Surrogate-model predictions

Crystal & Theory & Work of separation (WoS) [J/m²] \\
\hline
hafnium oxide (101) (P4$_2$/nmc) on indium monoselenide (0001) (R3m) & ML-r2SCAN+rVV10 & 0.33 \\